Properties predicted by machine learning for known or invented materials (not calculations):

When a (1 0 0)-oriented TaFeSr$_{2}$O$_{6}$ surface in Fm$\bar{3}$m (from the bulk band edges) is calculated with ML-hybrid DFT (HSE06), the ionization energy is 5.46 eV.
We ran ML-r2SCAN+U on a (01$\bar{1}$2)-oriented VInO$_{4}$ surface in P$\bar{3}$m1 (from the bulk band edges) and found that its ionization energy is 8.23 eV.
We ran ML-hybrid DFT (HSE06) on a (0 0 1)-oriented BiKAs$_{2}$S$_{6}$ surface in P2$_{1}$ (from the bulk band edges) and found that its ionization energy is 5.52 eV.
When a (0 0 1)-oriented SrTi$_{2}$P$_{2}$O$_{8}$ surface in P$\bar{1}$ (from the bulk band edges) is calculated with ML-hybrid DFT (HSE06), the ionization energy is 4.72 eV.
We ran ML-DFT (r2SCAN) on a (0 0 1)-oriented MgSeO$_{4}$ surface in P2/c (from the bulk band edges) and found that its ionization energy is 8.40 eV.
We ran ML-hybrid DFT (HSE06) on a (0 1 0)-oriented ZrPbO$_{3}$ surface in Cm (from the bulk band edges) and found that its ionization energy is 5.79 eV.
We ran ML-hybrid DFT (HSE06) on a (1 1 2)-oriented BOF surface in P4/nmm (from the bulk band edges) and found that its ionization energy is 10.73 eV.
We ran ML-r2SCAN+U on a (0 0 1)-oriented ZnH$_{2}$C$_{4}$O$_{4}$ surface in C2/c (from the bulk band edges) and found that its ionization energy is 7.08 eV.